# Machine-learning estimates for possibly hypothetical materials

[ML-r2SCAN+U] CaLaYFeC6 (space group P-4, No. 81): elastic constant (C12) = 60 GPa
[ML-r2SCAN] Pr2In4Ni5CS4 (space group C2/m, No. 12): elastic constant (C12) = 52 GPa
[ML-r2SCAN+U] La4CrO8 (space group C2/m, No. 12): elastic constant (C12) = 97 GPa
[ML-r2SCAN] Na2Ca2TbScO6 (space group P2/c, No. 13): elastic constant (C12) = 67 GPa
[ML-r2SCAN] Y3FeGe4Rh7 (space group I-4, No. 82): elastic constant (C12) = 120 GPa
[ML-r2SCAN] Ba4Ag2N (space group P2_1/m, No. 11): elastic constant (C12) = 14 GPa
[ML-r2SCAN] Sr2LaIn9 (space group R-3m): elastic constant (C12) = 35 GPa
[ML-r2SCAN] Sc2CoSi2 (space group C2/m, No. 12): elastic constant (C12) = 80 GPa